ML-r²SCAN predicts that RbCuZrSe2S [Cmcm] (at 300 K) has a frequency at which the normalised accumulated lattice thermal conductivity reaches 50% of 48.9 cm-1.

ML-r²SCAN predicts that monoclinic SrInGaS₄ [Cc, No. 9] (absolute temperature 300 K) has a frequency at which the normalised accumulated lattice thermal conductivity reaches 50% of 33.3 cm-1.

ML-r2SCAN+rVV10 gives monoclinic CsEuAsO₃ [P2₁/c, No. 14] (absolute temperature 300 K) a frequency at which the normalised accumulated lattice thermal conductivity reaches 50% of 30.5 cm-1.

ML-r²SCAN gives triclinic CaAgW₂O₈ [P1̄, No. 2] (absolute temperature 300 K) a frequency at which the normalised accumulated lattice thermal conductivity reaches 50% of 52.8 cm-1.

ML-r²SCAN predicts that perovskite DyGaO₃ (absolute temperature 300 K) has a frequency at which the normalised accumulated lattice thermal conductivity reaches 50% of 62.7 cm-1.

ML-r2SCAN+U predicts that SrTb2NiO5 [Immm] (at 300 K) has a frequency at which the normalised accumulated lattice thermal conductivity reaches 50% of 74.0 cm-1.

ML-r2SCAN+rVV10 gives tetragonal Cs₆Al₆Te₁₃S₂ [P4̄, No. 81] (absolute temperature 300 K) a frequency at which the normalised accumulated lattice thermal conductivity reaches 50% of 18.4 cm-1.

ML-r²SCAN gives monoclinic K₂Pt₂Se₇ [C2/c, No. 15] (absolute temperature 300 K) a frequency at which the normalised accumulated lattice thermal conductivity reaches 50% of 24.6 cm-1.

ML-r2SCAN+rVV10 predicts that tetragonal LiAgGa₂Se₄ [I4̄, No. 82] (absolute temperature 300 K) has a frequency at which the normalised accumulated lattice thermal conductivity reaches 50% of 26.7 cm-1.

ML-r2SCAN+rVV10 predicts that Sr2MgAs2 [Ibam] (at 300 K) has a frequency at which the normalised accumulated lattice thermal conductivity reaches 50% of 45.7 cm-1.

ML-r2SCAN+rVV10 predicts that HfPS3 [Pnma] (at 300 K) has a frequency at which the normalised accumulated lattice thermal conductivity reaches 50% of 41.2 cm-1.

ML-r2SCAN+rVV10 gives GaInSnSe4 [I-4] (at 300 K) a frequency at which the normalised accumulated lattice thermal conductivity reaches 50% of 24.9 cm-1.

ML-r2SCAN+rVV10 gives tetragonal Ba₂Zr₆MnCl₁₇ [I4/m, No. 87] (absolute temperature 300 K) a frequency at which the normalised accumulated lattice thermal conductivity reaches 50% of 25.3 cm-1.

ML-r2SCAN+rVV10 predicts that orthorhombic Sr₉Hg₂P₁₆ [Fdd2, No. 43] (absolute temperature 300 K) has a frequency at which the normalised accumulated lattice thermal conductivity reaches 50% of 29.2 cm-1.

ML-r2SCAN+U predicts that triclinic Zn₂NiO₃ [P1, No. 1] (absolute temperature 300 K) has a frequency at which the normalised accumulated lattice thermal conductivity reaches 50% of 62.3 cm-1.

ML-r2SCAN+rVV10 predicts that monoclinic HgBe₂Te₃ [Cc, No. 9] (absolute temperature 300 K) has a frequency at which the normalised accumulated lattice thermal conductivity reaches 50% of 24.2 cm-1.

ML-r2SCAN+rVV10 gives YAgTeSe [P21] (at 300 K) a frequency at which the normalised accumulated lattice thermal conductivity reaches 50% of 24.9 cm-1.

ML-r2SCAN+U gives orthorhombic MnCo(PO₄)₂ [Pmn2₁, No. 31] (absolute temperature 300 K) a frequency at which the normalised accumulated lattice thermal conductivity reaches 50% of 68.2 cm-1.

ML-r2SCAN+U gives orthorhombic Sr(VO)₂(AsO₄)₂ [P2₁2₁2₁, No. 19] (absolute temperature 300 K) a frequency at which the normalised accumulated lattice thermal conductivity reaches 50% of 52.9 cm-1.

ML-r2SCAN+rVV10 gives monoclinic Pt₂SeO₃ [C2/m, No. 12] (absolute temperature 300 K) a frequency at which the normalised accumulated lattice thermal conductivity reaches 50% of 61.6 cm-1.

ML-r²SCAN predicts that orthorhombic BeSbCrS₄ [Imma, No. 74] (absolute temperature 300 K) has a frequency at which the normalised accumulated lattice thermal conductivity reaches 50% of 46.1 cm-1.

ML-r2SCAN+U gives orthorhombic La₂FeVO₇ [Imma, No. 74] (absolute temperature 300 K) a frequency at which the normalised accumulated lattice thermal conductivity reaches 50% of 82.2 cm-1.

ML-r²SCAN gives monoclinic Ca₂Bi₂O₂S₃ [C2/m, No. 12] (absolute temperature 300 K) a frequency at which the normalised accumulated lattice thermal conductivity reaches 50% of 46.8 cm-1.

ML-r²SCAN gives monoclinic Sr₂Pb₂OSe₂Cl₂ [C2/c, No. 15] (absolute temperature 300 K) a frequency at which the normalised accumulated lattice thermal conductivity reaches 50% of 30.9 cm-1.

ML-r2SCAN+U predicts that tetragonal Pb₂MnSi₂O₇ [P4̄2₁m, No. 113] (absolute temperature 300 K) has a frequency at which the normalised accumulated lattice thermal conductivity reaches 50% of 31.6 cm-1.

ML-r²SCAN gives monoclinic Sr₂Rh₃O₈ [C2/m, No. 12] (absolute temperature 300 K) a frequency at which the normalised accumulated lattice thermal conductivity reaches 50% of 62.3 cm-1.

ML-r²SCAN gives scheelite-type YbPO₄ (absolute temperature 300 K) a frequency at which the normalised accumulated lattice thermal conductivity reaches 50% of 69.9 cm-1.

ML-r²SCAN predicts that monoclinic K₃Eu(AsO₄)₂ [P2₁/m, No. 11] (absolute temperature 300 K) has a frequency at which the normalised accumulated lattice thermal conductivity reaches 50% of 42.0 cm-1.

ML-r²SCAN predicts that orthorhombic Ca₂ZnS₃ [Pnma, No. 62] (absolute temperature 300 K) has a frequency at which the normalised accumulated lattice thermal conductivity reaches 50% of 59.0 cm-1.

ML-r2SCAN+rVV10 predicts that tetragonal TeAsPSe₃S₃ [I4̄m2, No. 119] (absolute temperature 300 K) has a frequency at which the normalised accumulated lattice thermal conductivity reaches 50% of 23.4 cm-1.

ML-r²SCAN predicts that tetragonal YbBi₂O₄H [P4/mmm, No. 123] (absolute temperature 300 K) has a frequency at which the normalised accumulated lattice thermal conductivity reaches 50% of 51.2 cm-1.

ML-r²SCAN predicts that cubic FrY₃F₁₀ [Fm3̄m, No. 225] (absolute temperature 300 K) has a frequency at which the normalised accumulated lattice thermal conductivity reaches 50% of 46.6 cm-1.